Neural-network predictions:

crystal  method  ΔEv (film relative to the substrate) [eV]
α-Ge3N4 (10-10) on an orthorhombic CaMnO3 (001) substrate  ML-r2SCAN+rVV10 with HSE06 band edges  1.43